Estimated by a model fitted to DFT

With ML-predicted HSE06, we obtain for C on the Si site paired with Se on the O site in α-quartz SiO2 a complex binding energy, C_Si(-2) + Se_O(0) → C_Si–Se_O(-2) of 2.1 eV. With ML-estimated HSE06, we obtain for a complex of Zr on the B sublattice and a single N atom replacing B at nearest-neighbour separation in hexagonal BN an energy gain upon N_B(0) + Zr_B(-1) → N_B–Zr_B(-1) of 2.31 eV. Calculations on a missing Si atom beside Se replacing an O atom in hafnon, HfSiO4 with ML-estimated HSE06 yield a reaction energy gain for Se_O(0) + v_Si(-2) → Se_O–v_Si(-2) of 4.73 eV. With estimated HSE06, we obtain for Pd in place of one C atom beside Ge on the Si site in 4H-SiC an association energy for Ge_Si(0) + Pd_C(+1) → Ge_Si–Pd_C(+1) of 0.15 eV. With surrogate HSE06, we obtain for the Li_Al-Na_Al complex in alpha-Al2O3 [R-3c] a defect-pair binding energy for Li_Al(0) + Na_Al(0) → Li_Al–Na_Al(0) of 1.8 eV. Calculations on a complex of an interstitial Ni atom and Be substituting for Ga at nearest-neighbour separation in β-Ga2O3 with ML-estimated HSE06 yield a binding energy (positive if they attract) (Be_Ga(0) + Ni_i(+2) → Be_Ga–Ni_i(+2)) of 0.76 eV. With surrogate HSE06, we obtain for a complex of substitutional silicon on the gallium sublattice and interstitial oxygen in wurtzite GaN a charge-neutral pair binding energy of 0.7 eV. With ML-estimated HSE06, we obtain for interstitial F next to interstitial K in polar orthorhombic HfO2 a charge-neutral pair binding energy of 5.06 eV. With ML-estimated HSE06, we obtain for the C_O substitutional defect paired with the S-on-O substitution at nearest-neighbour distance in monoclinic ZrO2 [P21/c] a neutral binding energy of 1.53 eV. With ML-HSE06, we obtain for P on the Si sublattice and Pd substituting for Si side by side in diamond cubic Si [Fd-3m] a binding energy associated with P_Si(+1) + Pd_Si(0) → P_Si–Pd_Si(+1) of 0.54 eV. With estimated HSE06, we obtain for substitutional Se on the O site adjacent to substitutional W on the In site in bixbyite In2O3 a binding energy of the neutral pair of 0.16 eV. With ML-predicted HSE06, we obtain for a nearest-neighbor pair of P substituting for N and C substituting for Si in beta-Si3N4 a fixed-charge binding energy (q = 0) of 2.04 eV. With ML-estimated HSE06, we obtain for the Sb_In-H_i pair in crystalline InGaZnO4, with Ga and Zn ordered in rows a binding energy when E_F lies at mid-gap of -0.67 eV. With ML-predicted HSE06, we obtain for a K_Al substitution paired with a Sc atom occupying an Al site in wurtzite AlN [P63mc] a pair binding energy at total charge -2 of 0.05 eV. Calculations on a complex of interstitial F and the V_P defect at nearest-neighbour separation in zinc-blende InP [F-43m] with surrogate HSE06 yield a pair binding energy (v_P(+1) + F_i(-1) → v_P–F_i(0)) of 1.36 eV. Calculations on Br on the Si site next to Sb at a Ge site in SiGe, ordered as zinc blende (the real alloy is random) with ML-predicted HSE06 yield a neutral complex dissociation energy of 0.95 eV. Calculations on a complex of a Hf_Zn substitution and nitrogen on the tellurium site in zinc-blende ZnTe with ML-estimated HSE06 yield a complex binding energy, Hf_Zn(+2) + N_Te(-1) → Hf_Zn–N_Te(+1) of 1.02 eV. With surrogate HSE06, we obtain for In on Al's site next to interstitial Na in zinc-blende AlAs a binding energy when E_F lies at the valence band's top of 0.09 eV. With ML-predicted HSE06, we obtain for the nearest-neighbour pair of Zn occupying one Mg site and interstitial Cu in rock-salt MgO a binding energy in the neutral charge state of 0.83 eV. Calculations on the Ge_Zn-V_Zn complex in zinc-blende ZnS with ML-estimated HSE06 yield a binding energy for Ge_Zn(+2) + v_Zn(0) → Ge_Zn–v_Zn(+2) of 0.56 eV. With ML-predicted HSE06, we obtain for the nearest-neighbour pair of one Sc atom in place of a host Zr atom and a single Fe atom replacing Zr in Hf0.5Zr0.5O2 in hafnia's polar orthorhombic form, with Hf and Zr in alternate (001) planes a binding energy for all-neutral constituents of 0.44 eV. With estimated HSE06, we obtain for a complex of an aluminum atom occupying a gallium site and a hydrogen atom at an interstitial site in zinc-blende GaSb a binding energy (positive if they attract) (Al_Ga(0) + H_i(-1) → Al_Ga–H_i(-1)) of 0.2 eV. With ML-HSE06, we obtain for a complex of an Ag_Ga substitution and substitutional La on the Ga sublattice in zinc-blende GaAs a binding energy (positive if they attract) (Ag_Ga(0) + La_Ga(0) → Ag_Ga–La_Ga(0)) of 0.17 eV. With surrogate DFT-HSE06, we obtain for an interstitial vanadium atom adjacent to an interstitial Cr atom in cubic carbon [#227] a binding energy (positive if they attract) (Cr_i(+2) + vanadium_i(+2) → Cr_i–vanadium_i(+4)) of -1.8 eV.